Surrogate-model predictions

* monoclinic HfO2 in P21/c, Be_Hf substitutional defect directly beside the Ca-on-Hf substitution: estimated HSE06 energy released by the reaction Be_Hf(0) + Ca_Hf(0) → Be_Hf–Ca_Hf(0) 1.64 eV
* sapphire (Al2O3), Ga on Al's site next to La on Al's site: estimated HSE06 (remark: shallow levels aren't counted) ε(+2/+1) referenced to the valence band edge 0.35 eV
* diamond cubic Si in Fd-3m, Sb on Si's site next to interstitial Cr: estimated HSE06 binding energy (positive if they attract) (Fermi level at mid-gap) -0.36 eV
* rock-salt MgO, F on O's site next to La on Mg's site: ML-HSE06 defect-pair binding energy for F_O(+1) + La_Mg(+1) + 2 e⁻ → F_O–La_Mg(0) 0.65 eV
* 4H-SiC, one S atom in place of a host C atom immediately neighbouring interstitial Mn: ML-HSE06 (remark: shallow levels aren't counted) transition level above valence band (+4/+3) 0.03 eV
* β-Si3N4, 1NN complex of Se occupying one N site with the V_Si defect: surrogate HSE06 (remark: shallow levels aren't counted) -2/-3 thermodynamic level below the CBM 2.62 eV
* low quartz (SiO2), complex of the Ge-on-Si substitution and Ag at a site normally held by Si at nearest-neighbour separation: estimated HSE06 neutral complex dissociation energy 0.28 eV
* monoclinic ZrO2, Te_O-Mn_i complex: estimated HSE06 binding energy at E_F = mid-gap 0.51 eV